Y2ScMg8 (No. 12) by ML-DFT (r2SCAN) => wavelength (dip in reflectance) 523 nm
La2Si (No. 63) by ML-DFT (r2SCAN) => wavelength (dip in reflectance) 538 nm
Zn4Ga8Cu2Pt6C (No. 11) by ML-DFT (r2SCAN) => wavelength (dip in reflectance) 480 nm
Y2Ni2Pd (No. 71) by ML-DFT (r2SCAN) => wavelength (dip in reflectance) 554 nm
Cu5PTe6 (No. 12) by ML-r2SCAN+rVV10 => wavelength (dip in reflectance) 517 nm
Mg3NiIr2In3 (No. 189) by ML-DFT (r2SCAN) => wavelength (dip in reflectance) 439 nm
CaLaPdSi3 (No. 69) by ML-DFT (r2SCAN) => wavelength (dip in reflectance) 543 nm
ScGa2 (No. 191) by ML-DFT (r2SCAN) => wavelength (dip in reflectance) 498 nm